# Approximate values from a learned model for possibly hypothetical materials

compound, symmetry, case, theory, remark, result
film of TiAl (101) on NbSi2 (11−21), -, -, ML-r2SCAN+rVV10, this method failed a lab check, work of separation (WoS) 3.55 J m-2
LaAlO3, C2/c, at 300 K, ML-r2SCAN, -, κ_lat without phonon-isotope scattering 3.3 W/mK
amorphous Sb97Al3 oxynitride with 49% N, -, -, ML-r2SCAN+rVV10, a learned potential made the glass, modulus of elasticity 57 GPa
film of Li (110) on ZrSiO4 (100), -, -, ML-r2SCAN+rVV10 with HSE06 band edges, -, electron injection barrier 1.06 eV
amorphous SiO2/HfO2 with an oxide layer of 50% Ga and 50% V, -, -, ML-r2SCAN, a learned potential made the glass; this method failed a lab check; the HfO2 is largely crystalline, ΔVth -0.018 V
Pb (110)/ML PtTe2 junction, -, -, ML-r2SCAN+rVV10, -, Wad (unrelaxed) 0.55 J m-2
TaNi4Zn, F-43m, (210) surface plane, ML-RPBE, -, CO adsorption energy (RPBE) -1.64 eV
Sr3AuSe4, Cmmm, (010) surface plane, ML-r2SCAN+rVV10, -, γ_surf 0.48 J m-2
ordered MgSe0.6S0.4, C2/m, -, ML-HSE06, -, predicted band-gap energy 3.06 eV
monoclinic HfS3 (001)/orthorhombic PdGe (101) interface, -, -, ML-r2SCAN+rVV10, this method failed a lab check, work of interfacial separation 0.79 J m-2
RaBe9H4N8, I41/amd, -, ML-r2SCAN, -, hole effective mass 1.69 mₑ
"amorphous TiO2-HfO2-Al2O3-SiO2 (26.7 mol% HfO2, 7.5 mol% SiO2 and 7 mol% Al2O3, balance TiO2)", -, -, ML-r2SCAN with HSE06's shift, a learned potential made the glass; this method failed a lab check, predicted Eg (Tauc) 4.19 eV